Surrogate-model predictions

[ML-r2SCAN+rVV10] film of LaZn(100) on NiB(110): work of separation = 3.3 J/m²
[ML-r2SCAN+rVV10] film of FeCo(110) on V3Si(100): work of separation = 4.54 J/m²
[ML-r2SCAN+rVV10] film of monoclinic MoO2(010) on MoSe2(0001) (remark: this method failed a lab check: work of separation): work of separation = 0.31 J/m²
[ML-r2SCAN+rVV10] film of hexagonal CdSe(10-10) on MgB4(100): work of separation = 0.87 J/m²